Estimates, from a fitted model

ML-estimated band gap [eV]:
SO: 3.51
Te2Fe0.1Os0.9: 0.27
Al0.2TlB0.8S2: 2.50
SrGdSbO: 1.38
Cu2NCl: 1.98
CsScO2: 4.90
CsPS2: 2.93
Cd3.6Zn2.4P7: 1.19
K0.9Cs0.1YP4O12 (C2/c, monoclinic): 7.69
Al8Zn3As6P4: 2.00
Cs2BeGe3Se8: 2.25
EuAgPS4: 2.34
Bi1.49Sb0.51GdO4Cl: 2.15
Mg0.8Sc0.2Cr2O4: 3.06
BaGaIn0.5Al0.5Se4: 2.86
Cs6ZnS4: 3.07